Predictions of a model fitted to DFT for real and hypothetical materials (not simulated directly):

Crystal, Theory, Remark, Result
amorphous Ti0.49Si0.29La0.22Ox, ML-r2SCAN+rVV10, a learned potential made the glass, formation energy -3.33 eV/atom
F-43m GaAs(110) on I4mm BaSrTi2O6(110) [perovskite (100)], ML-r2SCAN+rVV10 with HSE06 band edges, -, valence offset (film less substrate) 2.63 eV